Surrogate-model predictions

We ran estimated r²SCAN+rVV10 on Zr<sub>5</sub>Si<sub>3</sub>(0001) [P6<sub>3</sub>/mcm]/neodymium oxyselenide (0001) [P-3m1] (remark: this method failed a lab check: work of separation) and found that its work of separation is 1.79 J/m². When Fm-3m Au(111) on Cmcm NbB(010) is calculated with estimated r²SCAN+rVV10, the work of separation is 3.62 J/m².